# Output of a DFT surrogate for materials that may not exist

We ran ML-r2SCAN+rVV10 on Y₆Ge₂AsMg₃ (P6₃mc) and found that its states at the Fermi level is 0.57 per eV per atom.